{"formula": "ZnSiAs2(110)/monoclinic ZrO2(11-1) interface", "xc": "ML-r2SCAN+rVV10 with HSE06 band edges", "valence band offset E_v(ZnSiAs2) − E_v(ZrO2) [eV]": 3.38}
{"formula": "I4/mcm Hf2Ge(211) on Cmcm InPO4(112)", "xc": "ML-r2SCAN+rVV10 with HSE06 band edges", "remark": "this method failed a lab check", "electron barrier height [eV]": 0.78}